Crystal & Symmetry & Method & Cohesive energy E$_c$ [eV atom⁻¹] \\
\hline
Al$_4$P$_4$SeZn & Pmn2$_1$ & ML-DFT-r2SCAN & 3.92 \\
ZrAu2AsP & Pm & ML-r2SCAN+rVV10 & 4.64 \\
Eu$_{15}$Mn$_4$O$_{45}$Pb$_8$Re$_3$ & P3 & ML-DFT-r2SCAN & 5.32 \\
C$_{13}$H$_{17}$N$_3$OSe & P-1 & ML-r2SCAN+rVV10 & 4.67 \\
AlIr$_2$Yb & P4/mmm & ML-DFT-r2SCAN & 5.88 \\
AgCuPd$_2$ & R3m & ML-DFT-r2SCAN & 3.81 \\
GaHfSn2SiO4 & Pm & ML-r2SCAN+rVV10 & 5.79 \\
Ba$_6$Ge$_2$MgN$_{10}$Si$_2$ & P2$_1$ & ML-DFT-r2SCAN & 4.77 \\
C$_{14}$H$_{24}$F$_4$N$_4$Hf & P-1 & ML-r2SCAN+rVV10 & 4.63 \\
Sn3O4F4 & P-4m2 & ML-r2SCAN+rVV10 & 4.54 \\
Co2GeS5 & P63/mmc & ML-r2SCAN+rVV10 & 4.02 \\
MoTi$_2$Zr & P4/mmm & ML-DFT-r2SCAN & 5.18 \\